BrO4Y3 (space group #63), Te(Br) defect, in the growth limit that most favours this defect
functional: ML-r²SCAN with HSE06 band edges
remark: further charges may be stable
defect formation energy of the -1 charge state for EF at the valence band edge: 3.3 eV